Formula & Symmetry & Method & Remark & Maximum zone-center phonon frequency (no LO-TO splitting) [cm-1] \\
\hline
Ca$_{2}$Ge$_{3}$N$_{6}$S & C2/c & ML-r2SCAN & without LO-TO splitting & 966 \\
ordered SrTe$_{0.5}$Se$_{0.5}$ & P4/mmm & ML-r2SCAN+rVV10 & without LO-TO splitting & 146 \\
lithium titanium nitride (LiTi$_{2}$N$_{3}$) & C2/c & ML-r2SCAN+rVV10 & without LO-TO splitting & 766 \\
calcium osmium tantalum oxide (CaOsTaO$_{6}$) & P312 & ML-r2SCAN & without LO-TO splitting & 766 \\
As$_{4}$Cl$_{2}$Hg$_{3}$O$_{12}$ & P$\bar{4}$2$_{1}$m & ML-r2SCANh & without LO-TO splitting & 934 \\
BeGeLi$_{2}$S$_{4}$ & C222$_{1}$ & ML-r2SCAN+rVV10 & without LO-TO splitting & 545 \\
Sc12SbP3N8 & Pmmn & ML-r2SCAN & without LO-TO splitting & 624 \\
C$_{15}$H$_{19}$AgBrN$_{3}$O & P$\bar{1}$ & ML-r2SCAN & without LO-TO splitting & 3319 \\